README: all listed values are machine-learned estimates of what the stated method would give and should not be cited as calculations or measurements. Some random noise has been added.

In the case of a single Sc interstitial at the SiGe(001) face beneath a layer of V3Si (remark: an idealized interface), the bulk-to-interface segregation energy from ML-r2SCAN is -2.3 eV.
For reference, the ML-r2SCAN segregation energy (negative when the best interface site is more stable than a site inside the semiconductor) for an interstitial Na atom placed at the ScIr-on-Si(111) interface (remark: an idealized interface) is -0.4 eV.
When the Cu interstitial at the Ba (bcc)/Si(001) interface (remark: an idealized interface) is treated with ML-r2SCAN, the segregation energy (energy change on moving the dopant from inside the semiconductor to its most stable interface site) is -1.52 eV.
Modelling a substitutional Mg atom at the interface that Si(110) forms with Mo (bcc) (remark: an idealized interface) with ML-r2SCAN, one finds that the energy of segregation (dopant at the optimal interface site minus dopant in the semiconductor) is -2.7 eV.
Property: energy of segregation (dopant at the optimal interface site minus dopant in the semiconductor); system: the Zn_Si substitutional defect located at the Si(001)/Zn boundary (remark: an idealized interface); ML-r2SCAN value: -1.9 eV.
The table lists the ML-r2SCAN interface segregation energy (referenced to the dopant inside the semiconductor, negative if the best interface site attracts it) for the As_Si substitutional defect at an interface site in the YSb/Si(001) stack (remark: an idealized interface) as -1.5 eV.
In this work, the segregation energy (dopant energy at the best interface site minus that inside the semiconductor) for a single Ga atom replacing Si at the buried interface of Y5Ge3 (Mn5Si3 type)-covered Si(111) (remark: an idealized interface) at the ML-r2SCAN level is -1.3 eV.
The ML-r2SCAN value of the dopant segregation energy (best interface site relative to the semiconductor interior, negative if the interface is preferred) for Ge on the Si sublattice at the interface that Si(001) forms with amorphous Ta0.9Nb0.1O2.5 (remark: an idealized interface; a learned potential made the glass) is 0.17 eV.
The predicted segregation energy per dopant atom for the TiSi2 (C54)/Ge(001) interface with a single Ga atom replacing Ge (remark: an idealized interface), using ML-r2SCAN, is -0.52 eV.
In the case of the Pt interstitial at the interface between Ni2Ge and Si(110) (remark: an idealized interface), the dopant segregation energy (positive if the dopant prefers the semiconductor interior to every interface site) from ML-r2SCAN is -2.53 eV.
